ML-r2SCAN+rVV10 gives the (011) surface of Al2TeS5 in P1 a surface energy σ of 0.35 J/m^2.
ML-r2SCAN+U gives CeFe3(CO3)4 in P4/mmm a conduction-band effective mass of 24.1 m₀.
ML-r2SCAN+rVV10 predicts that an α-W(100)/HfIr3(100) stack, lattice match 2 (remark: this method failed a lab check) has a work of separation of 6.50 J/m^2.
ML-r2SCAN gives the (110) surface plane of Fe2Ca2LiN3 in C2/c (from the bulk band edges) a valence band maximum below the vacuum level of 2.43 eV.
ML-r2SCAN+U gives the (001) surface plane of MnAgHF6 in P1 (from the bulk band edges) a valence band maximum below the vacuum level of 7.74 eV.
ML-RPBE gives the (101) surface plane of CaSrSi in Pnma a RPBE-calculated oxygen adsorption energy ΔE_O* of -1.85 eV.
ML-r2SCAN+U+rVV10 predicts that the (100) surface plane of As2CuSe4O12 in P21/c has a valence band maximum below the vacuum level of 7.20 eV.
ML-r2SCAN+rVV10 predicts that SnScKSe4 in I222 has a predicted band gap of 1.75 eV.
ML-HSE06 + SOC predicts that the In0.125Ga0.875As0.8125Sb0.1875/Al0.5Ga0.5As0.375Sb0.625 heterojunction, pseudomorphic on Al0.375Ga0.625P(001) (remark: this method failed a lab check) has a CBO (Al0.5Ga0.5As0.375Sb0.625 relative to In0.125Ga0.875As0.8125Sb0.1875) of -0.11 eV.
ML-r2SCAN gives PdCa3N in Pm-3m a bulk elastic modulus of 60 GPa.
ML-r2SCAN gives the (11-20) surface plane of Cd2Mo8C7 in P3m1 a work function of 4.20 eV.
ML-r2SCAN+rVV10 with HSE06 band edges gives a film of Y2C(0001) on TiO2(100) (P42/mnm) (remark: this method failed a lab check) an n-type Schottky barrier of 0.42 eV.
ML-r2SCAN+rVV10 predicts that Td-WTe2/1L SnSe2 has an unrelaxed W_sep of 0.25 J/m^2.
ML-HSE06 predicts that the (01-12) surface plane of FeLaAs2 in P3121 (from the bulk band edges) has a valence band maximum below the vacuum level of 4.56 eV.
ML-HSE06 + SOC gives the InSb0.125As0.875/AlP heterojunction, pseudomorphic on GaSb(110) (remark: this method failed a lab check) a CBO (AlP relative to InAs0.875Sb0.125) of 0.39 eV.
ML-r2SCAN+rVV10 predicts that the (100) surface plane of GaRb3F6 in Fm-3m has a surface energy σ of 0.36 J/m^2.
ML-r2SCAN predicts that EuSi2 on Si(110), with segregated Cl has an interfacial energy γ of 0.40 J/m^2.
ML-r2SCAN predicts that Ga6Hf9O25 in P21212 has a shear modulus μ of 85 GPa.
ML-HSE06 predicts that Co incorporated on the Nb sublattice in Nb2Mg4O9 in P-3c1 (remark: further charges may be stable) has a (+1/0) defect level above the top of the valence band of 0.55 eV.
ML-r2SCAN+rVV10 with HSE06 band edges gives the Al self-interstitial in AlAs in P63mc (remark: further charges may be stable) a (+1/0) defect level above the top of the valence band of 2.14 eV.
ML-HSE06 predicts that the (10-11) surface of Rb2MgCr2O8 in R-3m (from the bulk band edges) has a valence band maximum below the vacuum level of 6.92 eV.
ML-r2SCAN+rVV10 gives 75.5SiO2-22.4MgO-2B2O3 glass (mol%) (remark: a learned potential made the glass) a mass density ρm of 2.40 g/cm3.
ML-r2SCAN gives Si0.57Sc0.28Al0.15O1.233N0.368 glass (remark: a learned potential made the glass) a predicted bandgap energy with band tails included of 3.31 eV.
ML-r2SCAN+U+rVV10 predicts that TlFeCO6Te in P1 has a shear modulus μ of 20.9 GPa.